- O$_{6}$Pb$_{2}$Ti [C2/c]: ML-r2SCAN static dielectric constant 36.1
- Ca(HSO3)2·2H2O [P21/c]: ML-r2SCAN+U+rVV10 and HSE06 static dielectric constant 5.40
- B$_{4}$N$_{4}$O$_{2}$Ti [P$\bar{1}$]: ML-r2SCAN static dielectric constant 8.8
- Ca3Ga2Si3O12 [P42nm]: ML-r2SCAN static dielectric constant 9.8
- La$_{3}$N$_{2}$NdO$_{3}$ [R$\bar{3}$m]: ML-r2SCAN static dielectric constant 43.4
- Rb3In3As2P4S21 [Pm]: ML-r2SCAN+rVV10 and HSE06 static dielectric constant 8.6
- RbTlEr4Ta2W4O24 [P2]: ML-PBE0 static dielectric constant 16.5
- CaAl2O(BO3)2 [P-6]: ML-r2SCAN static dielectric constant 5.35
- CuLa$_{4}$O$_{10}$Pb$_{2}$Pt [Cmmm]: ML-r2SCAN+U, with HSE06's ε∞ static dielectric constant 28.0
- NaCa3Ba3(BO3)3F4 [R3m]: ML-r2SCAN static dielectric constant 11.1
- Bi$_{3}$Cl$_{6}$K$_{3}$O$_{12}$S$_{2}$Se [P2$_{1}$/c]: ML-r2SCAN static dielectric constant 15.6
- BaCuF$_{6}$Mn [C2]: ML-r2SCAN+U and HSE06 static dielectric constant 8.4
- Ca$_{2}$CoNbO$_{6}$ [P2$_{1}$/m]: ML-r2SCAN+U and HSE06 static dielectric constant 53.2
- BaCaAg2P2 [P1]: ML-r2SCAN and r2SCAN+rVV10 static dielectric constant 21.9
- Mg$_{4}$Mo$_{3}$S$_{5}$Se$_{5}$ [R3m]: ML-r2SCAN and r2SCAN+rVV10 static dielectric constant 11.3
- CCuNS [P6$_{3}$mc]: ML-r2SCAN static dielectric constant 5.38
- BiIn2AsS2 [P3m1]: ML-r2SCAN and r2SCAN+rVV10 static dielectric constant 14.8
- AgPS$_{4}$Zn [Pna2$_{1}$]: ML-r2SCAN and r2SCAN+rVV10 static dielectric constant 8.2
- Al$_{2}$CO$_{5}$ [C2/c]: ML-r2SCAN static dielectric constant 8.5
- In$_{2}$O$_{10}$Ti$_{3}$Zn [Amm2]: ML-HSE06 static dielectric constant 29.0
- ClH$_{2}$O$_{2}$Sm [Pnma]: ML-r2SCAN+U and HSE06 static dielectric constant 9.8
- GeMnO$_{2}$ [Cm]: ML-r2SCAN+U and HSE06 static dielectric constant 11.8
- Al$_{2}$Cd$_{3}$Te$_{6}$ [R3]: ML-HSEsol static dielectric constant 9.6
- F$_{12}$H$_{6}$Mg$_{2}$Zn [P$\bar{1}$]: ML-r2SCAN+U and HSE06 static dielectric constant 5.38
- AgVO(AsO4) [P21/c]: ML-r2SCAN+U+rVV10 and HSE06 static dielectric constant 13.0
- CaLi$_{7}$O$_{6}$Sc [P$\bar{6}$m2]: ML-r2SCANh static dielectric constant 11.6
- Bi4SnTe6S [P1]: ML-r2SCAN and r2SCAN+rVV10 static dielectric constant 106
- As$_{2}$Cs$_{8}$Te [Immm]: ML-r2SCAN and r2SCAN+rVV10 static dielectric constant 12.7
- MnO$_{3}$U [P6$_{3}$/mmc]: ML-r2SCAN+U and HSE06 static dielectric constant 25.2
- Ba3Cu4Ag2F36 [Pna21]: ML-r2SCAN and r2SCAN+rVV10 static dielectric constant 6.8
- Al$_{2}$Cd$_{6}$N$_{11}$Ta$_{3}$ [C2]: ML-r2SCAN static dielectric constant 12.1
- F$_{6}$HfTi [R$\bar{3}$m]: ML-r2SCAN+U and HSE06 static dielectric constant 4.65